Crystal, Space group, Case, Theory, Remark, ΔM_tot per vacancy [μ_B]
hexagonal VMo2AlC2, "P63/mmc, no. 194", neutral C-site vacancy (v_C), ML-DFT-PBEsol, -, -0.01
orthorhombic Zr2Ta2Si3, "Cmcm, no. 63", neutral Ta-site vacancy (V_Ta), ML-DFT-r2SCAN, -, 0.00
rhombohedral ScHf6Pd7Ge7, "R3, no. 146", neutral Hf-site vacancy (V_Hf), ML-DFT-r2SCAN, -, 0.00
K3Pa2NpN6, C2/m, neutral N vacancy, ML-DFT-r2SCAN, -, 1.40
tetragonal Mn2HfGa, "I4/mmm, no. 139", neutral Ga-site vacancy (V_Ga), ML-DFT-r2SCAN, -, 0.21
Lu2Ti2O7, Fd-3m, neutral O vacancy, ML-DFT-r2SCAN, -, 0.00
V4NbN3, Pm-3m, neutral V vacancy, ML-DFT-r2SCAN, -, 0.40
orthorhombic Pd4SiAs, "Pnma, no. 62", neutral As-site vacancy (V_As), ML-DFT-r2SCAN, -, 0.00
trigonal RbBaAu2S2, "P-3m1, no. 164", neutral Au-site vacancy (V_Au), ML-DFT-r2SCAN, -, 0.00
orthorhombic perovskite NdLuO3, -, neutral O-site vacancy (V_O), ML-DFT-r2SCAN, 4f moments left out, 0.00
LaY3Se6, P21/m, neutral Se vacancy, ML-DFT-r2SCAN, -, 0.01
rhombohedral Ra2MnRuO6, "R-3m, no. 166", neutral O-site vacancy (V_O), ML-DFT-r2SCAN, -, 0.02
orthorhombic Zr3ZnP2, "Cmcm, no. 63", neutral Zn-site vacancy (V_Zn), ML-DFT-r2SCAN, -, 0.00
PdCd2HfO6, R3, neutral O vacancy, ML-DFT-r2SCAN, -, 0.00
Mg3WN4, Pm, neutral N vacancy, ML-DFT-r2SCAN, -, 1.03
triclinic Ba10NiBiRhN3, "P1, no. 1", neutral N-site vacancy (V_N), ML-DFT-r2SCAN, -, 0.01
Mg2SbS, Pnma, neutral S vacancy, ML-DFT-r2SCAN, -, 0.00
beta-Zr2O(PO4)2, -, neutral O-site vacancy (V_O), ML-DFT-r2SCAN, -, 0.00
triclinic Nb4O7, "P-1, no. 2", neutral Nb-site vacancy (V_Nb), ML-r2SCAN+U, -, 0.73
La2Ir2In, P4/mbm, neutral La vacancy, ML-DFT-r2SCAN, -, 0.00
cubic Ni4ZrGeO8, "F-43m, no. 216", neutral O-site vacancy (V_O), ML-r2SCAN+U, -, 0.00
tetragonal Ni8PtIn, "P4/m, no. 83", neutral In-site vacancy (V_In), ML-r2SCAN+rVV10, -, 1.67
Sr3VO5, P4/nmm, neutral O vacancy, ML-DFT-r2SCAN, -, 1.19
orthorhombic Ca15Mg3Se2S16, "Pmmn, no. 59", neutral S-site vacancy (V_S), ML-r2SCAN+rVV10, -, 0.00